Formula  Method  Remark  Formation energy [eV/atom]
amorphous Se26Sr51S23  ML-r2SCAN+rVV10  a learned potential made the glass  -1.85
amorphous C71H29 (1.506 g/cc)  ML-r2SCAN+rVV10  a learned potential made the glass  0.26
amorphous Fe41Ge16Se43  ML-r2SCAN+rVV10  a learned potential made the glass  -0.19
amorphous 98SiO2–2Al2O3 (mol%)  ML-r2SCAN+rVV10  a learned potential made the glass  -2.98
amorphous Ta38Hf8Te54  ML-r2SCAN+rVV10  a learned potential made the glass  -0.29
amorphous 58.7Al2O3–41.3GeO2 (mol%)  ML-r2SCAN+rVV10  a learned potential made the glass  -2.78
amorphous 87.6SiO2–9.3TiO2–3.1B2O3 (mol%)  ML-r2SCAN+rVV10  a learned potential made the glass  -2.98
amorphous Si66Zr30Al4 oxide  ML-r2SCAN+rVV10  a learned potential made the glass  -3.15